These calculated values have been blurred a little, so none is exact

crystal & system & functional & binding energy (positive if they attract) (As_Ga(+1) + Sn_Ga(+1) → As_Ga–Sn_Ga(+2)) [eV] \\
\hline
zinc-blende GaAs & As_Ga-Sn_Ga complex & approximate HSE06 & -0.58 \\